These calculated values have been blurred a little, so none is exact

Compound & Space group & System & Theory & Remark & Result \\
\hline
zinc-blende InP & - & nearest-neighbor pair of Sn replacing an In atom and S replacing a P atom & approximate HSE06 & - & (+2/0) level measured from the valence band maximum 0.97 eV \\
MgO & Fm-3m & F_O-N_O pair & approximate HSE06 & - & E(+2/+1) − E_VBM 0.5 eV \\
monoclinic ZrO2 & - & 1NN complex of Ge substituting for Zr with a single O interstitial & approximate HSE06 & - & ε(+2/+1) above the valence band maximum 1.32 eV \\
alpha-quartz SiO2 & - & nearest-neighbour pair of the Cu_i defect and one C atom in place of a host O atom & approximate HSE06 & - & E(+2/+1) − E_VBM 0.96 eV \\
alpha-Al2O3 & R-3c & C on Al's site next to a vacancy of O & approximate HSE06 & C_Al–v_O(-1) can rearrange into a lower defect; C_Al–v_O can rearrange into a lower defect & location of ε(+1/-1) above the valence band edge 4.56 eV \\
monoclinic HfO2 & - & Ba substituting for Hf next to substitutional C on the O sublattice & approximate HSE06 & the host may rearrange around Ba_Hf–C_O(+6); Ba_Hf–C_O(+6) may not be converged; the host may rearrange around Ba_Hf–C_O(+4); Ba_Hf–C_O(+4) may not be converged & +6/+4 charge-state transition energy above the VBM 0.14 eV \\
HfZrO4 & Pc & Sr on Hf's site next to Ta on Hf's site, an ordered alloy & approximate HSE06 & the host may rearrange around Sr_Hf–Ta_Hf(+2); the host may rearrange around Sr_Hf–Ta_Hf(+1) & +2/+1 level relative to the VBM 0.36 eV \\
wurtzite AlN & - & nearest-neighbour pair of Sc occupying one Al site and substitutional Be on the Al site & approximate HSE06 & - & ε(0/-1) − E_V 0.93 eV \\
sinoite (Si2N2O) & - & vacant N site beside O substituting for N & approximate HSE06 & - & transition level above valence band (-1/-2) 5.32 eV \\
crystalline InGaZnO4, with Ga and Zn ordered in rows & - & N on O's site next to interstitial F & approximate HSE06 & N_O–F_i(+2) can rearrange into a lower defect; N_O–F_i(+1) can rearrange into a lower defect; the host may rearrange around N_O–F_i(+1); N_O–F_i can rearrange into a lower defect & transition level above valence band (+2/+1) 0.59 eV \\
bixbyite In2O3 & - & Mg on In's site next to N on O's site & approximate HSE06 & - & +2/+1 level, VBM-referenced 1.6 eV \\
zircon, ZrSiO4 & - & F_O-H_i pair & approximate HSE06 & - & +2/0 level relative to the VBM 4.21 eV \\
zinc-blende GaAs & - & Te_As-H_i complex & approximate HSE06 & - & location of ε(+2/0) above the valence band edge 0.2 eV \\
hexagonal La2O3 & - & vacant lanthanum site beside silicon at a lanthanum site & approximate HSE06 & the host may rearrange around Si_La–v_La(+1); Si_La–v_La can rearrange into a lower defect & +1/-2 charge-state transition energy above the VBM 1.55 eV \\
4H-SiC & - & Cl on C's site next to Sc on Si's site & approximate HSE06 & - & ε(0/-1) − E_V 2.99 eV \\
wurtzite ZnO & - & Cu on the Zn site paired with S replacing an O atom & approximate HSE06 & Cu_Zn–S_O can rearrange into a lower defect; at or just beyond a band edge in HSE06 & (0/-1) level measured from the valence band maximum 2.61 eV \\
beta-Ga2O3 & - & substitutional Ca on the Ga site and an interstitial H atom on neighbouring sites & approximate HSE06 & - & transition level above valence band (+1/0) -0.13 eV \\
zinc-blende ZnTe & - & tellurium vacancy beside substitutional chlorine on the tellurium sublattice & approximate HSE06 & the host may rearrange around Cl_Te–v_Te(+1) & ε(+3/+1) − E_V 0.11 eV \\
2H-WSe2 & P63/mmc & Mo on W's site next to a vacancy of W & approximate HSE06 & - & transition level above valence band (-1/-2) 0.63 eV \\
litharge-type SnO & - & substitutional In on the Sn sublattice paired with a vacant Sn site & approximate HSE06 & - & -1/-3 level relative to the VBM 0.13 eV \\
hafnon, HfSiO4 & - & P on the Si sublattice paired with an empty Si lattice site at nearest-neighbour distance & approximate HSE06 & P_Si–v_Si(-3) may not be converged; P_Si–v_Si(-5) has rearranged away from the named sites; P_Si–v_Si(-5) may not be converged; P_Si–v_Si can rearrange into a lower defect & transition level above valence band (-3/-5) 6.53 eV \\
zinc-blende ZnS & F-43m & V_S-H_i complex & approximate HSE06 & - & ε(+1/-1) referenced to the valence band edge 2.78 eV \\
2H-MoS2 & P63/mmc & C_S-O_S complex & approximate HSE06 & C_S–O_S(0) has its parts in two layers; C_S–O_S(-1) has its parts in two layers & thermodynamic charge transition level (0/-1) from the valence band 0.46 eV \\
cubic Sc2O3 & Ia-3 & F on the O sublattice and a single F atom replacing O side by side & approximate HSE06 & - & ε(0/-1) − E_V 5.66 eV \\